Estimates for ideal, clean interfaces

{"compound": "CuAu(101) on Ti2N(110) (anti-rutile structure)", "method": "surrogate r2SCAN+rVV10", "remark": "this method has passed no lab check, and failed one on pairs that react", "work of separation [J m⁻²]": 3.1}
{"compound": "lead(001) coating on lithium niobate-structured lithium tantalate (10−10)", "method": "surrogate r2SCAN+rVV10", "remark": "this method failed a lab check: a work of adhesion's change between two substrates", "work of separation [J m⁻²]": 0.38}
{"compound": "film of hexagonal aluminum diboride (10-11) on rhombohedral Ca2PI(0001)", "method": "surrogate r2SCAN+rVV10", "remark": "this method failed a lab check: work of separation", "work of separation [J m⁻²]": 0.25}
{"compound": "film of rhombohedral lanthanum aluminate (10-11) on trigonal lanthanum oxide (0001)", "method": "surrogate r2SCAN+rVV10", "work of separation [J m⁻²]": 1.07}
{"compound": "film of tetragonal copper dialuminide (211) on cubic lanthanum monoselenide (100)", "method": "surrogate r2SCAN+rVV10", "work of separation [J m⁻²]": 1.49}
{"compound": "film of orthorhombic gallium(111) on tetragonal magnesium fluoride (100)", "method": "surrogate r2SCAN+rVV10", "remark": "this method failed a lab check: work of separation", "work of separation [J m⁻²]": 0.33}
{"compound": "P-3m1 CaCd2Sb2(0001) on P42/mnm CoF2(100)", "method": "surrogate r2SCAN+rVV10", "work of separation [J m⁻²]": 0.51}
{"compound": "film of cubic ruthenium aluminide (110) on rhombohedral alumina(01-12)", "method": "surrogate r2SCAN+rVV10", "remark": "this method failed a lab check: work of separation", "work of separation [J m⁻²]": 1.55}
{"compound": "film of orthorhombic CaAg(111) on orthorhombic zirconia(110)", "method": "surrogate r2SCAN+rVV10", "remark": "this method failed a lab check: work of separation", "work of separation [J m⁻²]": 1.9}
{"compound": "I4/mmm Mn2Au(103) on Im-3m Mo(110)", "method": "surrogate r2SCAN+rVV10", "work of separation [J m⁻²]": 4.07}
{"compound": "film of hexagonal molybdenum phosphide (0001) on trigonal tantalum hemicarbide (0001)", "method": "surrogate r2SCAN+rVV10", "work of separation [J m⁻²]": 6.53}
{"compound": "Fm-3m Co2FeAl(100) on P-43m Cu3VSe4(100)", "method": "surrogate r2SCAN+rVV10", "remark": "this method failed a lab check: work of separation", "work of separation [J m⁻²]": 1.7}
{"compound": "Immm Nb3B4(001) on Pm-3n V3Ge(110)", "method": "surrogate r2SCAN+rVV10", "work of separation [J m⁻²]": 5.45}
{"compound": "film of orthorhombic vanadium monoboride (010) on cubic PrPt2(110)", "method": "surrogate r2SCAN+rVV10", "work of separation [J m⁻²]": 3.99}
{"compound": "P42/nmc HfO2(100) on Fm-3m Cs2SnCl6(110)", "method": "surrogate r2SCAN+rVV10", "work of separation [J m⁻²]": 0.39}
{"compound": "I4/mcm Zr2Si(101) on Fm-3m Ar(111)", "method": "surrogate r2SCAN+rVV10", "remark": "this method failed a lab check: work of separation", "work of separation [J m⁻²]": 0.18}